Output of a DFT surrogate.

1. tetragonal BaMoO4 (I4_1/a, tetragonal), point defect V_Mo: ML-HSE06 hybrid DFT (remark: further charges may be stable) (0/-) level relative to the valence band maximum 3.67 eV
2. triclinic RuSi4P4 (P1, triclinic), point defect Cu_P, growth conditions giving the lowest defect formation energy: ML-r2SCAN with HSE06 band edges (remark: further charges may be stable) defect formation energy E^f for a mid-gap Fermi level 2.33 eV
3. trigonal SrNi2In2 (P-3m1, trigonal): ML-r2SCAN meta-GGA intraband plasma frequency 4.57 eV
4. interface between La2Ni3 and diamond(111): ML-r2SCAN meta-GGA interfacial energy 2.73 J m⁻²
5. FeNiSbRu (P42/m), (121) surface: an ML model of the study of adsorption in HSE06 (starting from r2SCAN's structures) E_ads(S) from HSE06 -1.73 eV
6. a-Ge12Si46Te13Se29 (at.%): ML-r2SCAN+D3 (remark: a learned potential made the glass) formation energy -0.12 eV atom⁻¹
7. InxGa1−xN (x = 0.375)–AlxGa1−xN (x = 0.5625) heterointerface on In0.1875Ga0.8125N(10−10): ML-HSE06+SOC (remark: this method failed a lab check) ΔEv (In0.375Ga0.625N relative to Al0.5625Ga0.4375N) 0.47 eV
8. triclinic NaK2FeF8 (P-1, triclinic): ML-r2SCAN+U formation energy per atom -2.49 eV atom⁻¹
9. trigonal LiSbTeO6 (P-31c, trigonal): ML-r2SCAN meta-GGA electron effective mass 0.46 m_0
10. Cs3MoF7 (P4/mbm), (100) surface, from the bulk band edges: ML-HSE06 hybrid DFT ionisation energy 5.09 eV
11. orthorhombic La2Np2Tl4O15 (Pbcn, orthorhombic): ML-r2SCAN meta-GGA electron effective mass 5.0 m_0
12. trigonal Ni6O (P-31m, trigonal): ML-r2SCAN meta-GGA estimated Eg 0.00 eV
13. In0.5Al0.1875Ga0.3125As–MgSe heterointerface on Al0.6875Ga0.3125As(001): ML-HSE06+SOC (remark: this method failed a lab check) ΔEv (In0.5Al0.1875Ga0.3125As relative to MgSe) 1.84 eV
14. YRu2Si (R32): ML-r2SCAN meta-GGA shear elastic modulus 48.4 GPa
15. In0.3125Al0.6875As0.6875Sb0.3125–Cd0.125Mg0.875S0.9375Se0.0625 heterointerface on InAs0.5Sb0.5(001): ML-HSE06+SOC (remark: this method failed a lab check) ΔEv (In0.3125Al0.6875As0.6875Sb0.3125 relative to Cd0.125Mg0.875S0.9375Se0.0625) 1.87 eV
16. triclinic Mg2BiW3 (P1, triclinic), Bi interstitial migration, path: the easiest: ML-r2SCAN on a learned potential's paths migration energy ΔEm 0.47 eV
17. cubic LaFe4Bi12 (Im-3, cubic): ML-r2SCAN+rVV10 shear elastic modulus 34.0 GPa
18. monoclinic TcSb2Te (C2/m, monoclinic), (31-1)-oriented surface: ML-r2SCAN meta-GGA work function φ 4.57 eV
19. amorphous Al56Zr38Y6 oxide: ML-r2SCAN+rVV10 (remark: a learned potential made the glass) E 144 GPa
20. largely disordered NiSr on an amorphous HfSiO4 substrate: ML-r2SCAN meta-GGA (remark: a learned potential made the glass) rigid work of separation 2.58 J m⁻²
21. monoclinic Hf2TiO6 (P2_1/c, monoclinic), (100)-oriented surface: ML-r2SCAN+rVV10 ionisation energy 7.47 eV
22. SiO2(101) (P4_12_12)/SiO2(001) (P4_12_12) interface, lattice match 2: ML-r2SCAN+rVV10 with HSE06 band edges ΔEv (film relative to the substrate) 0.19 eV
23. tetragonal LaOF (P4/nmm, tetragonal): ML-HSE06 hybrid DFT optical permittivity ε_opt 3.26
24. BiZnCrO5 (P21/c): ML-r2SCAN+U bulk modulus B0 68 GPa